Crystal & Symmetry & Case & Method & Remark & Result \\
\hline
ThMo6Te6S2 & R-3 & - & ML-DFT (r2SCAN) & - & ε∞ (r2SCAN) 18.1 \\
amorphous SiO₂/HfO₂ with a mixed-oxide dipole layer (75% Ca, 25% B) & - & - & ML-DFT (r2SCAN) & a learned potential made the glass; this method failed a lab check; the HfO2 is largely crystalline & Vt shift -0.719 V \\
magnesium zinc telluride (Mg₄Zn₃Te) & P6₃/mmc, No. 194 & - & ML-DFT (r2SCAN) & - & formation enthalpy -0.20 eV/atom \\
interface of GaSb with Hg₀.₁₈₇₅Mg₀.₈₁₂₅Se₀.₈₇₅Te₀.₁₂₅, strained to GaSb (110) & - & - & ML-HSE06 with spin–orbit coupling & this method failed a lab check & conduction band lineup (second layer measured from the first layer) -0.24 eV \\
Zr₂ZnP₈C₇ & Cm, No. 8 & (010) facet & ML-DFT (r2SCAN) & - & surface energy γ 1.33 J m-2 \\
non-crystalline tellurium scandium oxide (Te₀.₆₄Sc₀.₃₆O₁.₈₂) & - & - & ML-DFT (r2SCAN) & a learned potential made the glass & estimated electronic band gap taking tail states into account 2.67 eV \\
ZnSiO₃ & C2/c, No. 15 & vacancy on the Si sublattice (VSi) & ML-r2SCAN with HSE06 band edges & further charges may be stable & donor level (+/0) above Ev 1.48 eV \\
TiSi₂ in contact with AlN(0001) & - & - & ML-DFT (r2SCAN) & - & interface energy per unit area 2.12 J m-2 \\
Hf₄SiC₂Te & I4/mmm, No. 139 & - & ML-DFT (r2SCAN) & - & formation enthalpy -0.82 eV/atom \\
Au in contact with SiGe(100) & - & - & ML-DFT (r2SCAN) & - & interface energy per unit area 0.35 J m-2 \\
chalcopyrite BeGeP₂ & - & substitutional Al impurity at the Be site (AlBe) & ML-hybrid DFT (HSE06) & further charges may be stable & donor level (+/0) above Ev 1.58 eV \\
barium hafnium oxide (Ba₄Hf₃O₁₀) & Cmcm, No. 63 & substitutional Ga impurity at the Hf site (GaHf), in the growth that favours it most & ML-r2SCAN with HSE06 band edges & further charges may be stable & formation energy for EF in the middle of the band gap 0.21 eV \\
NdPS & Pnma & P vacancy & ML-DD-RSH-CAM & further charges may be stable; 4f levels left out & donor level (+/0) above Ev 0.22 eV \\
mercury palladium chloride (Hg₂PdCl₈) & R3m, No. 160 & - & ML-r2SCAN+U+rVV10 & - & effective mass of a hole (m*h) 3.6 m_e \\
C₆H₈CoN₄ & C2/c, No. 15 & - & ML-r2SCAN+rVV10 & - & effective mass of a hole (m*h) 12.5 m_e \\
Cd2Si2AsP3 & C2 & Se on As's site, in the growth that favours it most & ML-r2SCAN with HSE06 band edges & further charges may be stable & formation energy for EF in the middle of the band gap 0.73 eV \\
BeS(100)/Ti₂O(0001) interface & - & - & ML-r2SCAN+rVV10 & this method failed a lab check & work of separation W_sep 2.96 J m-2 \\
V(110) bonded to Mo₅Si₃(101) & - & - & ML-r2SCAN+rVV10 & this method failed a lab check & work of separation W_sep 5.05 J m-2 \\
TaCo₅Mo₄ intermetallic & P4/mmm, No. 123 & - & ML-DFT (r2SCAN) & - & bulk modulus B 235 GPa \\
interface of HgₓZn₁₋ₓSe (x = 0.3125) with In₀.₈₁₂₅Ga₀.₁₈₇₅As₀.₃₁₂₅P₀.₆₈₇₅, strained to InP (110) & - & - & ML-HSE06 with spin–orbit coupling & this method failed a lab check & conduction band lineup (second layer measured from the first layer) 0.21 eV \\
Zr₂IrAl intermetallic & I4/mmm, No. 139 & - & ML-DFT (r2SCAN) & - & modulus of rigidity 45.5 GPa \\
YFe11B & P4/nmm & Fe and Y on each other's sites, charge: 0 & ML-DFT (r2SCAN) & - & antisite pair formation energy (nearby sites) 3.00 eV \\
amorphous SiO₂/HfO₂ with a mixed-oxide dipole layer (75% Nd, 25% Li) & - & - & ML-DFT (r2SCAN) & a learned potential made the glass; this method failed a lab check; the HfO2 is largely crystalline & Vt shift -0.692 V \\
non-crystalline Zn-Se-Te (34 at.% Se and 21 at.% Te, balance Zn) & - & - & ML-r2SCAN+rVV10 & a learned potential made the glass & modulus of elasticity 36.9 GPa \\